crystal & symmetry & system & theory & remark & result \\
\hline
Mg & Fm-3m, #225 & dilute Al impurity & ML-r²SCAN & - & ΔH_sol (elemental solute reference) -0.05 eV \\
W(110) (Im-3m)/SrO(100) (Fm-3m) interface, fit 2 & - & - & ML-r2SCAN+rVV10 with HSE06 band edges & this method failed a lab check & n-type barrier height 1.35 eV \\
AgMg(110) on LiCl(110) (rock salt structure) & - & - & ML-r2SCAN+rVV10 & this method failed a lab check & reversible work per unit area to separate the interface into two free surfaces 0.43 J/m² \\
K4Mo3O7(O2)4·2H2O & P-1, #2 & 300 K & ML-r²SCAN & - & κL (isotopically pure) 0.80 W m⁻¹ K⁻¹ \\
junction between GaSb0.4375As0.5625 and In0.5Al0.375Ga0.125As, strained to InP (001) & - & - & ML-HSE06 + SOC & this method failed a lab check & conduction band offset of In0.5Al0.375Ga0.125As with respect to GaAs0.5625Sb0.4375 -0.06 eV \\
Y2Pt3GaAl4 & P-4m2 & (115) surface & ML-r²SCAN & - & specific surface energy 1.44 J/m² \\
ZnGaON & Pca21, #29 & Si at the N position & ML-r2SCAN with HSE06 band edges & further charges may be stable & trap level Et − Ev (0/−) 2.07 eV \\
Rh(111) on Si-ended RuSi(111) (caesium chloride structure) & - & - & ML-r2SCAN+rVV10 & this method failed a lab check & reversible work per unit area to separate the interface into two free surfaces 4.14 J/m² \\
fcc Pd & - & dilute Bi impurity & ML-r²SCAN & - & ΔH_sol (elemental solute reference) -0.96 eV \\
Ba2GaNbO6 & I4/m, #87 & O monovacancy & ML-DD-RSH-CAM & further charges may be stable & trap level Et − Ev (0/−) 4.68 eV \\
Er2SiO4S(010) surface & Pbcm, #57 & - & ML-r²SCAN & 4f levels left out & ionization energy 6.11 eV \\
Zr2B3As3O15 & P42/mcm, #132 & vacancy-mediated Zr self-diffusion, ion charge: 2, path: the easiest & ML-HSE06 on a learned potential's paths & - & Em 3.11 eV \\
ZrTiRh2Bi2 & Pm & - & ML-r²SCAN & - & effective mass of electrons 1.12 m0 \\
ScZrGa2(110) surface & Fm-3m, #225 & - & ML-BEEF-vdW, on RPBE's structures & - & E_ads(H) from BEEF-vdW -0.63 eV \\
Mo3Ga on 3C-SiC(110) & - & - & ML-r2SCAN with HSE06 band edges & this method failed a lab check & n-type barrier height 0.50 eV \\
BaAgYS3 & P21/m, #11 & - & ML-r2SCAN+rVV10 & without LO-TO splitting & highest phonon wavenumber at q = 0 (without LO–TO splitting) 290 cm⁻¹ \\
Mn3PdSi & P212121, #19 & - & ML-r²SCAN & - & estimated energy gap 0.00 eV \\
Ni3Sn2Ge2 & P21/m, #11 & - & ML-r²SCAN & - & E_form -0.15 eV/atom \\
Pmmn Cu3Al(021) on P-3m1 Ta2C(0001) & - & - & ML-r2SCAN+rVV10 & this method failed a lab check & work per unit area to separate the interface into two free surfaces 4.33 J/m² \\
TiIr3 on a 6H-SiC(0001) substrate & - & - & ML-r2SCAN with HSE06 band edges & this method failed a lab check & n-type barrier height 1.33 eV \\
Rh(001) deposited on TaN(001) (rock salt structure) & - & - & ML-r2SCAN+rVV10 & this method failed a lab check & reversible work per unit area to separate the interface into two free surfaces 4.44 J/m² \\
RuSi(110) (P213) deposited on Bi2Se3(0001) (R-3m) & - & - & ML-r2SCAN+rVV10 & this method failed a lab check & work per unit area to separate the interface into two free surfaces 0.99 J/m² \\
CuAu(101) deposited on CeO2(111) (fluorite structure) & - & - & ML-r2SCAN+rVV10 with HSE06 band edges & - & n-type barrier height 0.86 eV \\
ordered Si0.6875Sn0.0625Ge0.25 & P21, #4 & Si monovacancy, growth conditions most conducive to defect formation & ML-r2SCAN with HSE06 band edges & further charges may be stable & formation energy with the Fermi level at midgap 2.76 eV \\